Compound & Theory & Remark & Work of separation [J/m²] \\
\hline
Mn₃Ga(112) (I4/mmm) grown on YGe₃(010) (Cmcm) & ML-r2SCAN+rVV10 & this method failed a lab check & 3.0 \\
AuSn₄(010) (Ccce) grown on CsPbBr₃(010) (Pnma) & ML-r2SCAN+rVV10 & this method failed a lab check & 0.4 \\
KZnF₃(110) (Pm3̄m) grown on BaTiO₃(110) (P4mm) & ML-r2SCAN+rVV10 & this method failed a lab check & 2.3 \\
Cu₃VSe₄(100) (P4̄3m) grown on K₂O(111) (Fm3̄m) & ML-r2SCAN+rVV10 & this method failed a lab check & 0.9 \\
SiO₂(001) (P4₃2₁2) grown on Sr₂NI(0001) (R3̄m) & ML-r2SCAN+rVV10 & this method failed a lab check & 0.8 \\
Pm-3m ScAl3(110) on Pbcn W2C(010) & ML-r2SCAN+rVV10 & this method failed a lab check & 4.0 \\
Ti₃SiC₂(0001) (P6₃/mmc) grown on Cu(110) (Fm3̄m), coincidence cell 4 & ML-r2SCAN+rVV10 & this method failed a lab check & 4.1 \\
CdS(101̄0) (P6₃mc) grown on LaSn₃(111) (Pm3̄m) & ML-r2SCAN+rVV10 & this method failed a lab check & 0.9 \\
I4/mmm K2HgO2(001) on R3c SbFeO3(11-20) & ML-r2SCAN+rVV10 & this method failed a lab check & 0.4 \\
Ta₂GaC(0001) (P6₃/mmc) grown on CaSnO₃(001) (Pnma) & ML-r2SCAN+rVV10 & this method failed a lab check & 3.9 \\
Pa(112) (I4/mmm) grown on AlN(101̄0) (P6₃mc) & ML-r2SCAN+rVV10 & this method failed a lab check & 2.5 \\
KO(111) (Cmce) grown on Zr₃GeO₈(001) (I4̄2m) & ML-r2SCAN+rVV10 & this method failed a lab check & 0.4 \\
F-43m ScPtSb(110) on R-3m Ba3V2O8(01-12) & ML-r2SCAN+rVV10 & this method failed a lab check & 1.0 \\
Fm-3m HoAs(100) on P63/mmc Mg(10-11), fit 4 & ML-r2SCAN+rVV10 & this method failed a lab check & 1.1 \\
NaCl(100) (Fm3̄m) grown on SiO₂(011̄1) (P3₂21) & ML-r2SCAN+rVV10 & this method failed a lab check & 0.7 \\
MoO₂(101) (P4₂/mnm) grown on MoSe₃(100) (Pnma) & ML-r2SCAN+rVV10 & this method failed a lab check & 0.7 \\
Pnma Ca2Si(011) on Fm-3m CaF2(110) & ML-r2SCAN+rVV10 & this method failed a lab check & 1.0 \\
R3m NiS(02-21) on Pm-3m ScAl3(111), fit 3 & ML-r2SCAN+rVV10 & this method failed a lab check & 2.3 \\
Pm-3m TmMg(100) on Fd-3m Si(110) & ML-r2SCAN+rVV10 & this method failed a lab check & 3.1 \\
ZrTe(101̄0) (P6̄m2) grown on SrTiO₃(100) (Pm3̄m) & ML-r2SCAN+rVV10 & this method failed a lab check & 0.4 \\
HfN(100) (Fm3̄m) grown on CaMg₂Bi₂(011̄1) (P3̄m1), coincidence cell 3 & ML-r2SCAN+rVV10 & this method failed a lab check & 1.0 \\
CdS(110) (F4̄3m) grown on BaZrO₃(110) (Pm3̄m), coincidence cell 4 & ML-r2SCAN+rVV10 & this method failed a lab check & 1.2 \\
Pnna SnWO4(010) on I41/a CaZnF4(001) & ML-r2SCAN+rVV10 & this method failed a lab check & 0.4 \\
InGaN₂(100) (Pmc2₁) [wurtzite (11-20)] grown on BaSnF₆(112̄0) (R3̄) & ML-r2SCAN+rVV10 & this method failed a lab check & 1.0 \\